* stack of two ThTe3 monolayers: ML-r2SCAN+rVV10 (remark: this method failed a lab check) W_sep 0.294 J m-2
* Ta9S16 (P-3m1): ML-r2SCAN+rVV10 ΔH_f -1.21 eV atom⁻¹
* Hf2ON2 (Pnma): ML-GGA-PBEsol K_0 243 GPa
* PdSi16W15O48 (P1): ML-r²SCAN estimated E_g 0.78 eV
* ZnCd3SeS3 (C2/c), T/K = 300: ML-r²SCAN k_L (no isotope scattering) 5.7 W/(m·K)
* RbSb2O4(VO4) (C2/m): ML-r2SCAN+rVV10 ΔH_f -1.93 eV atom⁻¹
* (0001) TlGeSbO6 surface (P312): ML-r²SCAN specific surface energy 1.05 J m-2
* HoTiZr (P6_3/mmc), neutral zirconium vacancy defect (Vac_{Zr}), Zr-rich: ML-r²SCAN ΔE_f 2.26 eV
* (100) Sr2Tl4TeAs2Se7 surface (P2_1/c): ML-RPBE H adsorption energy (RPBE) 0.84 eV
* Ca4PNSe (I4mm): ML-r²SCAN hole effective mass m_h* 0.73 m0
* Ca2TaNb4O9 (P4/mmm): ML-r²SCAN Drude plasma energy ħΩ_p 2.69 eV
* Ga2Si3Ge8IrPd6 (I-4m2): ML-r²SCAN Drude plasma energy ħΩ_p 3.90 eV